Neural-network predictions for possibly hypothetical materials.

formula & method & remark & angle of contact [°] \\
\hline
Ga(010) on NiGe(210) (MnP structure) & ML-r²SCAN+rVV10 & this method failed a lab check & 58 \\
interface between Os (0001) and Si-terminated FeSi-structured CoSi (111) & ML-r²SCAN+rVV10 & this method failed a lab check & 80 \\
interface between Sb (0001) and Ga-terminated 211 MAX-structured Ti$_{2}$GaC (0001) & ML-r²SCAN+rVV10 & this method failed a lab check & 0 \\
interface between RuAl (110) and B-type pentoxide-structured Nb$_{2}$O$_{5}$ (110) & ML-r²SCAN+rVV10 & this method failed a lab check & 121 \\
interface between Pt (111) and olivine-structured BeAl$_{2}$O$_{4}$ (101) & ML-r²SCAN+rVV10 & this method failed a lab check & 114 \\
TiAl(101) on BaWO4(001) (scheelite structure) & ML-r²SCAN+rVV10 & this method failed a lab check & 116 \\
Pd(001) on V2C(111) (ζ-Fe2N structure) & ML-r²SCAN+rVV10 & this method failed a lab check & 7 \\
interface between W (110) and C40-structured TaSi$_{2}$ (0001) & ML-r²SCAN+rVV10 & this method failed a lab check & 67 \\
Mo(110) on NaTaO3(010) (orthorhombic perovskite structure) & ML-r²SCAN+rVV10 & this method failed a lab check & 137 \\
Sb(0001) on Si2N2O(110) (sinoite structure) & ML-r²SCAN+rVV10 & this method failed a lab check & 28 \\
Cu(111) on TiSi2(010) (C54 structure) & ML-r²SCAN+rVV10 & this method failed a lab check & 48 \\
interface between Os (0001) and MnP-structured IrSi (011) & ML-r²SCAN+rVV10 & this method failed a lab check & 84 \\
interface between RuAl (110) and TaN (110) (rock salt type) & ML-r²SCAN+rVV10 & this method failed a lab check & 58 \\
Mo(110) on ZrSi2(111) (C49 structure) & ML-r²SCAN+rVV10 & this method failed a lab check & 80 \\
interface between CuZn (110) and M′-fergusonite-structured YTaO$_{4}$ (010) & ML-r²SCAN+rVV10 & this method failed a lab check & 132 \\
Cr(110) on Ta2C(01−12) (anti-CdI2 structure) & ML-r²SCAN+rVV10 & this method failed a lab check & 79 \\
interface between Na (110) and SiO$_{2}$ (101) (α-cristobalite type) & ML-r²SCAN+rVV10 & this method failed a lab check & 81 \\
interface between Pb (001) and Sn-terminated orthorhombic perovskite-structured SrSnO$_{3}$ (010) & ML-r²SCAN+rVV10 & this method failed a lab check & 23 \\
interface between V (110) and orthorhombic perovskite-structured LaInO$_{3}$ (100) & ML-r²SCAN+rVV10 & this method failed a lab check & 77 \\
interface between Pd (111) and Zr-terminated 211 MAX-structured Zr$_{2}$SnC (0001) & ML-r²SCAN+rVV10 & this method failed a lab check & 0 \\
interface between Ni (001) and WC-terminated ζ-Fe2N-structured W$_{2}$C (110) & ML-r²SCAN+rVV10 & this method failed a lab check & 55 \\
interface between Au (001) and rock salt-structured KCl (110) & ML-r²SCAN+rVV10 & this method failed a lab check & 133 \\
interface between Ru (0001) and FeSi-structured CoSi (001) & ML-r²SCAN+rVV10 & this method failed a lab check & 70 \\
interface between Cu (001) and Hf-terminated orthorhombic perovskite-structured SrHfO$_{3}$ (010) & ML-r²SCAN+rVV10 & this method failed a lab check & 111 \\